Surrogate-model predictions

LaPb3(110)/PtSb(10-10) junction; ML-estimated r²SCAN+rVV10; work of separation: 1.34 J/m²
film of Hf(0001) on Ca-terminated CaSnO3(010); ML-estimated r²SCAN+rVV10 (remark: this method failed a lab check: a work of adhesion's change between two substrates); work of separation: 1.95 J/m²
Fm-3m Ag(100) on I4/m Ti4O5(001); ML-estimated r²SCAN+rVV10; work of separation: 1.44 J/m²
Fm-3m InTe(100) on P21/c As2S3(010); ML-estimated r²SCAN+rVV10 (remark: this method failed a lab check: work of separation); work of separation: 0.31 J/m²
Ca(100)/monoclinic HfO2(111) junction; ML-estimated r²SCAN+rVV10 (remark: this method failed a lab check: work of separation); work of separation: 1.13 J/m²
Co2MnAl(111)/KLaTe2(10-14) junction; ML-estimated r²SCAN+rVV10 (remark: this method failed a lab check: work of separation); work of separation: 1.39 J/m²
Re(0001)/Cr2O3(01-12) junction; ML-estimated r²SCAN+rVV10 (remark: this method failed a lab check: work of separation); work of separation: 2.51 J/m²
SrNb4O6(001)/PdS(001) junction; ML-estimated r²SCAN+rVV10 (remark: this method failed a lab check: work of separation); work of separation: 1.83 J/m²
Fm-3m Li3Sb(100) on P-3m1 SnS2(0001); ML-estimated r²SCAN+rVV10; work of separation: 0.87 J/m²
Ba2SnO4(001)/Ba2PCl(10-14) junction; ML-estimated r²SCAN+rVV10; work of separation: 0.57 J/m²
Hf(10-11)/Fe3O4(110) junction; ML-estimated r²SCAN+rVV10; work of separation: 3.67 J/m²
SrZn2P2(10-11)/CdTe(110) junction; ML-estimated r²SCAN+rVV10; work of separation: 0.32 J/m²
P6/mmm LaGa2(0001) on R3c BaB2O4(11-20); ML-estimated r²SCAN+rVV10 (remark: this method failed a lab check: work of separation); work of separation: 1.2 J/m²
PdTe(0001)/Li2CN2(100) junction; ML-estimated r²SCAN+rVV10 (remark: this method failed a lab check: work of separation); work of separation: 0.39 J/m²
Ta5N6(10-10)/Pd7Se4(100) junction; ML-estimated r²SCAN+rVV10; work of separation: 3.13 J/m²
BaBr2(001)/Ta2O5(100) junction; ML-estimated r²SCAN+rVV10; work of separation: 0.56 J/m²